These calculated values have been blurred a little, so none is exact

1. diamond cubic Si (Fd-3m), Ge on Si's site next to interstitial Cl: approximate HSE06 hybrid DFT E$_{CBM}$ - E(1+/0) 0.02 eV
2. hafnon (hafnium(IV) silicate), H-H pair (H$_\text{i}$–H$_\text{i}$): approximate HSE06 hybrid DFT E$_{CBM}$ - E(2+/0) 3.33 eV
3. monoclinic hafnium(IV) oxide, F-In pair (FO–InHf): approximate HSE06 hybrid DFT E$_{CBM}$ - E(1+/0) 5.53 eV
4. cubic yttrium sesquioxide, Ca-N pair (CaY–NO): approximate HSE06 hybrid DFT E$_{CBM}$ - E(3+/2+) 4.2 eV
5. beta-gallium sesquioxide (C2/m, #12), Zr-O pair (Zr$_\text{Ga}$–O$_\text{i}$): approximate HSE06 hybrid DFT E$_{CBM}$ - E(1+/1−) 2.12 eV
6. 4H-SiC (P63mc), Be on Si's site next to interstitial F: approximate HSE06 hybrid DFT (remark: Be_Si–F_i can rearrange into a lower defect) E$_{CBM}$ - E(0/1−) 2.07 eV
7. α-quartz silicon(IV) oxide, Al-Al pair (AlSi–AlSi): approximate HSE06 hybrid DFT E$_{CBM}$ - E(1−/2−) 4.09 eV